These calculated values have been blurred a little, so none is exact

Task: estimate the approximate HSE06 result for Ta in place of one Hf atom in ferroelectric orthorhombic HfO2 (remark: some electrons of Ta_Hf(-3) may be the host's own).
Answer: -1/-3 level, VBM-referenced 5.19 eV